# ML estimates for materials that may not exist (not calculations)

When In$_2$AlP$_3$ [#119] is calculated with ML-r2SCAN+rVV10, the ZPVE is 44.8 meV atom⁻¹.

We ran ML-r²SCAN on Ba7Li4AlTcO12 [P1] and found that its ZPVE is 53.4 meV atom⁻¹.